Surrogate-model predictions

{"compound": "beta-Ga2O3", "space_group": "C2/m", "system": "C on Ga's site next to interstitial H", "method": "estimated DFT-HSE06", "remark": "shallow levels aren't counted", "E(2+/0) - E_VBM [eV]": 3.67}
{"compound": "ordered Hf₀.₅Zr₀.₅O₂", "space_group": "Pc", "system": "oxygen self-interstitial complexed with a substitutional magnesium impurity at the zirconium site, compositionally ordered alloy", "method": "ML-predicted DFT-HSE06", "remark": "shallow levels aren't counted", "E(0/2−) - E_VBM [eV]": 1.64}
{"compound": "zinc-blende Si₀.₅Ge₀.₅", "system": "substitutional antimony impurity at the silicon site complexed with a substitutional potassium impurity at the germanium site, compositionally ordered alloy", "method": "ML-estimated DFT-HSE06", "remark": "shallow levels aren't counted", "E(+/0) - E_VBM [eV]": 0.18}
{"compound": "C", "space_group": "Fd-3m", "system": "interstitial Mn next to interstitial Mn", "method": "ML-estimated DFT-HSE06", "remark": "shallow levels aren't counted", "E(3+/2+) - E_VBM [eV]": 0.45}
{"compound": "rhombohedral LAO", "system": "vacancy on the aluminum sublattice complexed with a substitutional niobium impurity at the aluminum site", "method": "ML-estimated DFT-HSE06", "remark": "shallow levels aren't counted", "E(2−/3−) - E_VBM [eV]": 4.93}
{"compound": "4H-silicon carbide", "system": "interstitial sodium complexed with a substitutional magnesium impurity at the silicon site", "method": "estimated DFT-HSE06", "remark": "shallow levels aren't counted", "E(0/−) - E_VBM [eV]": 0.7}
{"compound": "rutile tin dioxide", "system": "oxygen self-interstitial complexed with interstitial carbon", "method": "estimated DFT-HSE06", "remark": "shallow levels aren't counted", "E(2+/0) - E_VBM [eV]": 2.47}
{"compound": "monoclinic HfO2", "space_group": "P21/c", "system": "Sn on Hf's site next to interstitial vanadium (V, which isn't a vacancy)", "method": "estimated DFT-HSE06", "remark": "shallow levels aren't counted", "E(−/2−) - E_VBM [eV]": 4.71}
{"compound": "ceria (cerium dioxide)", "space_group": "Fm3̄m", "system": "interstitial copper complexed with a substitutional iron impurity at the cerium site", "method": "surrogate DFT-HSE06", "remark": "shallow levels aren't counted", "E(−/2−) - E_VBM [eV]": 3.26}
{"compound": "β-silicon nitride", "system": "substitutional germanium impurity at the silicon site complexed with a substitutional gallium impurity at the silicon site", "method": "ML-DFT-HSE06", "remark": "shallow levels aren't counted", "E(−/3−) - E_VBM [eV]": 5.14}
{"compound": "low quartz (silica)", "system": "substitutional gallium impurity at the silicon site complexed with a substitutional bromine impurity at the oxygen site", "method": "ML-DFT-HSE06", "remark": "shallow levels aren't counted", "E(0/2−) - E_VBM [eV]": 6.76}
{"compound": "silicon", "system": "interstitial lithium complexed with sulfur on a lattice site", "method": "ML-predicted DFT-HSE06", "remark": "shallow levels aren't counted", "E(+/0) - E_VBM [eV]": 1.05}